Q: What does ML-r2SCAN give for Mg4Mn3Ga3 (space group Cmcm, no. 63)?
A: The ρλ figure of merit along the worst transport axis is 40 ×10⁻¹⁶ Ω m².

Q: What does ML-r2SCAN give for CrRhPdPt (space group P4mm, no. 99)?
A: The ρλ figure of merit along the worst transport axis is 17 ×10⁻¹⁶ Ω m².

Q: What does ML-r2SCAN give for Li4Rh2B (space group I4/mmm, no. 139)?
A: The ρλ figure of merit along the worst transport axis is 24 ×10⁻¹⁶ Ω m².

Task: estimate the ML-r2SCAN result for Ca3Pd2Sn7 (space group Cmmm, no. 65).
Answer: ρλ figure of merit along the worst transport axis 37 ×10⁻¹⁶ Ω m²

Task: estimate the ML-r2SCAN result for AsCa3Zn2 (space group C2/m, no. 12).
Answer: ρλ figure of merit along the worst transport axis 67 ×10⁻¹⁶ Ω m²

Task: estimate the ML-r2SCAN+rVV10 result for GeHf4S8 (space group R-3m, no. 166).
Answer: ρλ figure of merit along the worst transport axis 191 ×10⁻¹⁶ Ω m²

Q: What does ML-r2SCAN give for Ba4Sr4Mg (space group I4/m)?
A: The ρλ figure of merit along the worst transport axis is 53 ×10⁻¹⁶ Ω m².

Task: estimate the ML-r2SCAN result for Pt2Sn13 (space group P-1).
Answer: ρλ figure of merit along the worst transport axis 30 ×10⁻¹⁶ Ω m²

Q: What does ML-r2SCAN give for CaMg2Ga3 (space group I4/m, no. 87)?
A: The ρλ figure of merit along the worst transport axis is 26 ×10⁻¹⁶ Ω m².

Task: estimate the ML-r2SCAN result for La4Bi2O (space group I4/mmm).
Answer: ρλ figure of merit along the worst transport axis 43 ×10⁻¹⁶ Ω m²

Task: estimate the ML-r2SCAN result for MgAu7Al2 (space group I4/mmm, no. 139).
Answer: ρλ figure of merit along the worst transport axis 13 ×10⁻¹⁶ Ω m²

Q: What does ML-r2SCAN+rVV10 give for Sr2PdPtY4 (space group Amm2)?
A: The ρλ figure of merit along the worst transport axis is 51 ×10⁻¹⁶ Ω m².

Task: estimate the ML-r2SCAN result for Ba6Mg4Pt9Au9 (space group Immm, no. 71).
Answer: ρλ figure of merit along the worst transport axis 50 ×10⁻¹⁶ Ω m²

Q: What does ML-r2SCAN give for ordered Mg0.2Zn0.8Co (space group P4/mmm, no. 123)?
A: The ρλ figure of merit along the worst transport axis is 24 ×10⁻¹⁶ Ω m².

Task: estimate the ML-r2SCAN result for Mg2InGa4 (space group P1).
Answer: ρλ figure of merit along the worst transport axis 26 ×10⁻¹⁶ Ω m²

Q: What does ML-r2SCAN give for Mg3Sc9In4Ir2 (space group Immm, no. 71)?
A: The ρλ figure of merit along the worst transport axis is 52 ×10⁻¹⁶ Ω m².

Task: estimate the ML-r2SCAN result for Mg5In3CoPt3 (space group R-3m).
Answer: ρλ figure of merit along the worst transport axis 26 ×10⁻¹⁶ Ω m²

Q: What does ML-r2SCAN+rVV10 give for Sr3TlBr (space group P21/m, no. 11)?
A: The ρλ figure of merit along the worst transport axis is 131 ×10⁻¹⁶ Ω m².

Q: What does ML-r2SCAN give for SrZrSbO6 (space group P312, no. 149)?
A: The ρλ figure of merit along the worst transport axis is 96 ×10⁻¹⁶ Ω m².

Q: What does ML-r2SCAN give for Fe2Rh3Ir (space group P-3m1, no. 164)?
A: The ρλ figure of merit along the worst transport axis is 20 ×10⁻¹⁶ Ω m².

Q: What does ML-r2SCAN give for RhPdAuZn (space group Cm, no. 8)?
A: The ρλ figure of merit along the worst transport axis is 17 ×10⁻¹⁶ Ω m².

Task: estimate the ML-r2SCAN result for CaAg5Hg2PdW4 (space group P3m1, no. 156).
Answer: ρλ figure of merit along the worst transport axis 47 ×10⁻¹⁶ Ω m²

Q: What does ML-r2SCAN give for CaIn7Cu2Pt2 (space group C2/m, no. 12)?
A: The ρλ figure of merit along the worst transport axis is 22 ×10⁻¹⁶ Ω m².

Q: What does ML-r2SCAN give for Ca2Pd5Zn5 (space group Pmmm, no. 47)?
A: The ρλ figure of merit along the worst transport axis is 23 ×10⁻¹⁶ Ω m².

Q: What does ML-r2SCAN give for SrYAu2 (space group Amm2, no. 38)?
A: The ρλ figure of merit along the worst transport axis is 24 ×10⁻¹⁶ Ω m².

Task: estimate the ML-r2SCAN result for Sc4Sb3Sn (space group Pmm2).
Answer: ρλ figure of merit along the worst transport axis 51 ×10⁻¹⁶ Ω m²

Task: estimate the ML-r2SCAN result for ditungsten trinitride (space group P63/mcm, no. 193).
Answer: ρλ figure of merit along the worst transport axis 37 ×10⁻¹⁶ Ω m²

Q: What does ML-r2SCAN give for La2Mg2Ga (space group C2/m)?
A: The ρλ figure of merit along the worst transport axis is 40 ×10⁻¹⁶ Ω m².

Q: What does ML-r2SCAN give for La3IrAu2 (space group C2/m, no. 12)?
A: The ρλ figure of merit along the worst transport axis is 27 ×10⁻¹⁶ Ω m².

Task: estimate the ML-r2SCAN result for Zn3Ag (space group P4/mmm).
Answer: ρλ figure of merit along the worst transport axis 9 ×10⁻¹⁶ Ω m²

Q: What does ML-r2SCAN give for Ca2Au5P5 (space group Pmmm, no. 47)?
A: The ρλ figure of merit along the worst transport axis is 42 ×10⁻¹⁶ Ω m².

Q: What does ML-r2SCAN give for Sr3PtTi3B2 (space group P-62m, no. 189)?
A: The ρλ figure of merit along the worst transport axis is 71 ×10⁻¹⁶ Ω m².